Estimates, from a fitted model

Columns: ML-estimated band gap [eV]; ML-estimated total thermal conductivity [W/mK]; ML-estimated bulk modulus [GPa]; ML-estimated dielectric constant
rhombohedral As1.96P0.04Te3 (R-3m) is 0.60, 1.08, 35.8, 260
Al7Dy3GeO17 is 6.47, 3.54, 181, 11.4
Sc2Ti2S7 is 0.75, 1.72, 54, 38.0
NbTe2Cl6 is 1.61, 1.07, 14.2, 8.8
Ca0.9Cd0.1O is 5.71, 6.3, 116, 12.7
Fe1.8Ga0.2S4O11 is 2.85, 2.99, 29.0, 6.4
BiOBr0.24I0.76 is 1.74, 0.88, 39.4, 39.0
Sr2Cu2SbS5 is 1.69, 0.87, 51, 15.5